Estimated by a model fitted to DFT

With estimated HSE06, we obtain for K substituting for La beside Cl on the O site in hexagonal La2O3 [P-3m1] a binding energy in the neutral charge state of 4.39 eV.

With ML-predicted HSE06, we obtain for Ge at a site normally held by Sn immediately neighbouring a single F interstitial in rutile SnO2 a binding energy (attraction positive) for Ge_Sn(0) + F_i(+1) → Ge_Sn–F_i(+1) of 0.34 eV.

Calculations on the P_Al substitutional defect in the first coordination shell of the Zr-on-Al substitution in wurtzite AlN [P63mc] with ML-predicted HSE06 yield a fixed-charge binding energy for P_Al(0) + Zr_Al(+1) → P_Al–Zr_Al(+1) of 0.91 eV.

Calculations on a complex of a C_Al substitution and a Li_Al substitution in α-Al2O3 with estimated HSE06 (remark: shallow levels aren't counted) yield a transition level for +1/0 relative to the VBM of 1.21 eV.

With ML-estimated HSE06, we obtain for a complex of Li replacing a Ga atom and interstitial Cu in β-Ga2O3 (remark: shallow levels aren't counted) a E(0/-1) − E_VBM of 3.01 eV.

With ML-estimated HSE06, we obtain for the 1NN complex of one O atom in place of a host C atom with As at a site normally held by Si in 3C-SiC [F-43m] an equilibrium binding energy at the conduction band's bottom of 1.73 eV.

With ML-estimated r2SCAN, we obtain for the 0 state of the interstitial S atom in HfO2 (polar orthorhombic) a migration enthalpy of 1 eV.

With estimated HSE06, we obtain for I on N's site next to Si on Ga's site in wurtzite GaN (remark: shallow levels aren't counted) a +3/+1 level, VBM-referenced of 2.22 eV.